formula & symmetry & method & remark & result \\
\hline
Sc2GeTe & I-42d, #122 & ML-DD-RSH-CAM with spin-orbit coupling & - & estimated Eg 0.45 eV \\
Si19.2Al10.2Y9.8O45.6N15.2 glass & - & ML-r2SCAN & a learned potential made the glass & estimated energy gap including band tails 3.64 eV \\